{"compound": "YSiTe3", "space_group": "P-31m", "system": "for T = 300 K", "method": "ML-r2SCAN+rVV10", "C_v-weighted anharmonic phonon linewidth as % of frequency": 1.04}
{"compound": "calcium manganese aluminum oxide (CaMnAlO4)", "space_group": "Pnma", "system": "for T = 300 K", "method": "ML-r2SCAN+U", "C_v-weighted anharmonic phonon linewidth as % of frequency": 1.63}
{"compound": "SrSO3", "space_group": "Pnma", "system": "at 300 K", "method": "ML-DFT-r2SCAN", "C_v-weighted anharmonic phonon linewidth as % of frequency": 2.92}
{"compound": "cesium lithium titanium oxide (Cs2Li2TiO4)", "space_group": "P-1", "system": "for T = 300 K", "method": "ML-DFT-r2SCAN", "C_v-weighted anharmonic phonon linewidth as % of frequency": 4.93}
{"compound": "radium tantalum oxide (Ra5Ta4O15)", "space_group": "P-3m1", "system": "for T = 300 K", "method": "ML-DFT-r2SCAN", "C_v-weighted anharmonic phonon linewidth as % of frequency": 2.27}
{"compound": "La4Zn2W2S2O9", "space_group": "Pc", "system": "for T = 300 K", "method": "ML-DFT-r2SCAN", "C_v-weighted anharmonic phonon linewidth as % of frequency": 2.65}
{"compound": "YScGeO5", "space_group": "Pbam", "system": "at 300 K", "method": "ML-DFT-r2SCAN", "C_v-weighted anharmonic phonon linewidth as % of frequency": 1.91}
{"compound": "Mg2Ge2Sb3P", "space_group": "C2", "system": "at 300 K", "method": "ML-DFT-r2SCAN", "C_v-weighted anharmonic phonon linewidth as % of frequency": 0.81}
{"compound": "aluminum vanadium oxide (AlVO3)", "space_group": "Cmcm", "system": "for T = 300 K", "method": "ML-r2SCAN+U", "C_v-weighted anharmonic phonon linewidth as % of frequency": 1.00}
{"compound": "rubidium sodium gold phosphide (RbNa2Au3P2)", "space_group": "R-3m", "system": "for T = 300 K", "method": "ML-r2SCAN+rVV10", "C_v-weighted anharmonic phonon linewidth as % of frequency": 4.88}
{"compound": "SrNi2(PS4)2", "space_group": "P-1", "system": "at 300 K", "method": "ML-r2SCAN+U", "C_v-weighted anharmonic phonon linewidth as % of frequency": 3.99}
{"compound": "calcium magnesium titanium oxide (CaMg14TiO16)", "space_group": "Pmmm", "system": "for T = 300 K", "method": "ML-r2SCAN+U", "C_v-weighted anharmonic phonon linewidth as % of frequency": 1.34}
{"compound": "BaSn(PO4)2", "space_group": "P-3", "system": "at 300 K", "method": "ML-DFT-r2SCAN", "C_v-weighted anharmonic phonon linewidth as % of frequency": 3.06}
{"compound": "rubidium yttrium selenide (RbYSe2)", "space_group": "R-3m", "system": "for T = 300 K", "method": "ML-r2SCAN+rVV10", "C_v-weighted anharmonic phonon linewidth as % of frequency": 1.23}
{"compound": "BaGeSe2", "space_group": "Pmc2_1", "system": "for T = 300 K", "method": "ML-r2SCAN+rVV10", "C_v-weighted anharmonic phonon linewidth as % of frequency": 1.98}
{"compound": "AgCuSbO4", "space_group": "I-4", "system": "for T = 300 K", "method": "ML-DFT-r2SCAN", "C_v-weighted anharmonic phonon linewidth as % of frequency": 3.37}
{"compound": "Ca2V4AsO13", "space_group": "P6_3/mmc", "system": "for T = 300 K", "method": "ML-r2SCAN+U", "C_v-weighted anharmonic phonon linewidth as % of frequency": 3.63}
{"compound": "ThP2Te7", "space_group": "Fddd", "system": "for T = 300 K", "method": "ML-r2SCAN+rVV10", "C_v-weighted anharmonic phonon linewidth as % of frequency": 2.76}
{"compound": "VAs2O7", "space_group": "C2/c", "system": "for T = 300 K", "method": "ML-r2SCAN+U", "C_v-weighted anharmonic phonon linewidth as % of frequency": 1.65}
{"compound": "cesium strontium plutonium oxide (CsSr2PuO5)", "space_group": "Immm", "system": "for T = 300 K", "method": "ML-DFT-r2SCAN", "C_v-weighted anharmonic phonon linewidth as % of frequency": 2.80}
{"compound": "Y2SiO5", "space_group": "C2/c", "system": "for T = 300 K", "method": "ML-DFT-r2SCAN", "C_v-weighted anharmonic phonon linewidth as % of frequency": 1.96}
{"compound": "YTi2Zn2Bi3O12", "space_group": "P2_1", "system": "for T = 300 K", "method": "ML-DFT-r2SCAN", "C_v-weighted anharmonic phonon linewidth as % of frequency": 5.89}
{"compound": "Ca3Hf2Mg8W2O21", "space_group": "P222_1", "system": "for T = 300 K", "method": "ML-r2SCAN+rVV10", "C_v-weighted anharmonic phonon linewidth as % of frequency": 2.27}
{"compound": "potassium calcium fluoride (K2CaF4)", "space_group": "I4/mmm", "system": "for T = 300 K", "method": "ML-r2SCAN+U", "C_v-weighted anharmonic phonon linewidth as % of frequency": 7.90}